## melt-quenched amorphous Ga$_{0.56}$Ag$_{0.23}$As$_{0.21}$
ML-r2SCAN+rVV10 results
remark: a learned potential made the glass
density ρ: 6.61 g/cc

## 1L-InSe/NiTe$_2$
ML-r2SCAN+rVV10 with HSE06 band edges results
remark: this method failed a lab check
Φ$_{Bn}$: 0.55 eV

## strontium lanthanum lutetium oxide Sr$_2$LaLuO (space group P4/mmm)
ML-r2SCAN+rVV10 results
predicted VBM–CBM gap: 0.00 eV

## Na-Ca-Bi compound NaCaBi (space group P4/nmm)
ML-r2SCAN+rVV10 results
CBM effective mass: 0.157 m0

## glassy Al$_{0.65}$Ta$_{0.22}$Sc$_{0.13}$O$_x$
an ML model of a learned potential results
density ρ: 4.54 g/cc

## melt-quenched amorphous Ni$_{0.6}$La$_{0.36}$Sn$_{0.04}$
ML-r2SCAN results
remark: a learned potential made the glass; the modulus is about 15% above a fully relaxed glass's
Young's modulus of elasticity: 49.0 GPa

## lithium cobalt nitride LiCoN (space group Pnma), paired Li-on-Co and Co-on-Li antisites, charge: 0
ML-r2SCAN results
defect formation energy E$_{form}$ of a closely spaced antisite pair: 0.95 eV

## Cs$_6$Hg$_3$V$_2$SbS$_{12}$ (space group C2/c)
ML-r2SCAN+rVV10 results
bulk modulus K: 18.9 GPa

## Mn-Co compound Mn$_3$Co (space group Pmm2)
ML-r2SCAN results
formation enthalpy: 0.00 eV per atom

## strontium copper silicide Sr$_4$Cu$_3$Si (space group Pmm2)
ML-r2SCAN results
unscreened plasma frequency: 2.77 eV

## yttrium iridium gallium boride YIr$_2$GaB (space group Cmcm)
ML-r2SCAN results
unscreened plasma frequency: 3.81 eV

## Sc$_3$O$_3$N (space group R$\bar{3}$m), vacancy on the N sublattice (V$_\text{N}$)
ML-HSE06 results
remark: further charges may be stable
(0/-) thermodynamic transition level above the valence band edge: 3.69 eV

## glassy Se$_{0.45}$La$_{0.35}$S$_{0.2}$
ML-r2SCAN results
remark: a learned potential made the glass
static relative permittivity ε$_r$: 22.8

## Pt-Mn compound Pt$_5$Mn$_3$ (space group Cmmm), (021) facet
ML-r2SCAN results
WF: 4.54 eV

## Pd-Zr compound Pd$_8$Zr$_3$ (space group C2/m), (20$\bar{1}$) facet
ML-r2SCAN results
WF: 4.36 eV

## molybdenum germanide Mo$_3$Ge$_2$ (space group I4/mcm)
ML-r2SCAN results
bulk modulus K: 221 GPa

## scandium nitride Sc$_{15}$N$_{17}$ (space group P4/mmm), neutral vacancy on the N sublattice (V$_\text{N}$), N-rich conditions
ML-r2SCAN+rVV10 results
defect formation enthalpy ΔH$_f$: -0.31 eV

## NZr4Se7 (space group P4/mmm)
ML-r2SCAN+rVV10 results
unscreened plasma frequency: 2.73 eV

## Pd4F3 (space group I4/mmm)
ML-r2SCAN results
predicted VBM–CBM gap: 0.00 eV

## lanthanum rhodium platinum boride LaRhPt$_3$B (space group P6/mmm)
ML-r2SCAN results
formation enthalpy: -0.81 eV per atom

## calcium tungsten nitride CaWN$_2$ (space group Pnma), (001) facet
ML-r2SCAN results
γ$_{surf}$: 1.58 J/m2

## La5Ca2 (space group R-3m), (0001) surface
ML-r2SCAN results
WF: 3.02 eV

## pyrochlore Cd$_2$Os$_2$O$_7$
ML-r2SCAN results
ion-clamped dielectric constant (r²SCAN): 10.8

## Li-Mg-Ir-Ga compound LiMgIrGa (space group F$\bar{4}$3m)
ML-r2SCAN+rVV10 results
predicted VBM–CBM gap: 0.00 eV

## MnVSbO$_6$ (space group P2$_1$/c)
ML-r2SCAN+U results
remark: without LO-TO splitting
highest-frequency Γ mode without LO–TO splitting: 817 cm^-1

## Fe-Ir-Zn compound Fe$_6$IrZn$_3$ (space group P2$_1$/m)
ML-r2SCAN results
formation enthalpy: -0.04 eV per atom

## rhenium gallium carbide Re$_2$GaC (space group P6$_3$/mmc), (10$\bar{1}$0) facet
an ML model of the study of adsorption in HSE06 (starting from r2SCAN+rVV10's structures) results
CO adsorption energy (HSE06): -1.92 eV

## amorphous Al79Ca21 oxide
ML-r2SCAN+rVV10 results
remark: a learned potential made the glass
Young's modulus of elasticity: 120 GPa

## Ag$_2$SiO$_3$ (space group C2/c), temp. 300 K
ML-r2SCAN results
κ$_{lat}$ without phonon-isotope scattering: 1.44 W m⁻¹ K⁻¹

## Sc17Se4 (space group R-3m)
ML-r2SCAN+D4 results
bulk modulus K: 65 GPa

## La$_4$NbCrBi$_3$Se$_5$ (space group Amm2)
ML-r2SCAN results
formation enthalpy: -1.48 eV per atom

## YbY (space group Pm-3m)
ML-r2SCAN results
electron-phonon resistivity at 300 K: 31.2 μΩ·cm